According to ML-DFT (r2SCAN), the (111) surface of Ca3Zr2O7 [Cmcm] has an E_surf of 1.19 J m⁻². According to ML-DFT (r2SCAN), the (001) facet of LaMn2Ge2 [I4/mmm] has an E_surf of 1.29 J m⁻². According to ML-DFT (r2SCAN), the (40-1) facet of AgAu2Ga2InO6 [C2/m] has an E_surf of 0.84 J m⁻². At the ML-DFT (r2SCAN) level, the (101) facet of Ba2SrWO6 [I4/m] shows an E_surf of 1.01 J m⁻². According to ML-DFT (r2SCAN), the (01-11) facet of Ba5LaTi2O8 [P-3m1] has an E_surf of 0.54 J m⁻². According to ML-DFT (r2SCAN), the (10-11) facet of Zr4SiCN4 [R3m] has an E_surf of 2.08 J m⁻². At the ML-DFT (PBEsol) level, the (010) surface of ScNbGe2 [Pmn21] shows an E_surf of 1.48 J m⁻². According to ML-r2SCAN+U+rVV10, the (100) facet of Fe3OF5 [C2/m] has an E_surf of 0.71 J m⁻². According to ML-DFT (r2SCAN), the (21-31) facet of LaIr3B2 [P6/mmm] has an E_surf of 1.64 J m⁻². According to ML-DFT (r2SCAN), the (041) surface of Zn4GaAlAs2Se4 [Pmm2] has an E_surf of 0.54 J m⁻². According to ML-r2SCAN+rVV10, the (0001) facet of Sr3Au2In7 [R-3m] has an E_surf of 0.80 J m⁻². According to ML-DFT (r2SCAN), the (001) facet of TiV5B8 [P-4m2] has an E_surf of 3.64 J m⁻². At the ML-DFT (r2SCAN) level, the (0001) facet of WPd2Au [R-3m] shows an E_surf of 1.12 J m⁻². At the ML-DFT (r2SCAN) level, the (0001) facet of Sr3Mg2Ni13 [R-3m] shows an E_surf of 0.99 J m⁻². At the ML-DFT (r2SCAN) level, the (10-10) facet of ZrCoBi [P-62m] shows an E_surf of 1.00 J m⁻². At the ML-DFT (r2SCAN) level, the (11-21) surface of Y3Pt2AuIn3 [P-62m] shows an E_surf of 1.17 J m⁻². At the ML-DFT (r2SCAN) level, the (105) facet of Sn2Ni [I4/mmm] shows an E_surf of 0.63 J m⁻². According to ML-DFT (r2SCAN), the (001) facet of Ca3Zr3AlSi2 [Fmmm] has an E_surf of 0.64 J m⁻². At the ML-r2SCAN+rVV10 level, the (114) surface of La3Pt8Ga3 [Immm] shows an E_surf of 1.41 J m⁻². At the ML-r2SCAN+rVV10 level, the (100) surface of CaY7In21Ga3 [Pm-3m] shows an E_surf of 0.90 J m⁻². According to ML-DFT (r2SCAN), the (112) facet of Ta2Sn [Pnma] has an E_surf of 1.81 J m⁻². According to ML-DFT (r2SCAN), the (11-20) facet of ordered MgTe0.25Se0.75 [R3m] has an E_surf of 0.45 J m⁻². According to ML-DFT (r2SCAN), the (10-11) surface of SeFe2Co9 [R-3m] has an E_surf of 1.71 J m⁻². According to ML-DFT (r2SCAN), the (213) facet of OsFeGa2 [I4/mmm] has an E_surf of 1.57 J m⁻².